Machine-learning estimates, not calculations

compound, functional, remark, work of interfacial separation [J/m2]
Fd-3m LaRh2(111) on Fm-3m Pd(110), ML-predicted r²SCAN+rVV10, -, 3.87
orthorhombic Pt₂Ge₃(100) covered by hexagonal beryllium(10-11), ML-predicted r²SCAN+rVV10, -, 2.88
monoclinic zinc metasilicate (100) covered by cubic PdCu₃(111), ML-predicted r²SCAN+rVV10, this method failed a lab check: work of separation, 1.28
hexagonal scandium monotelluride (10-10) covered by tetragonal Hf₂Ge(101), ML-predicted r²SCAN+rVV10, -, 1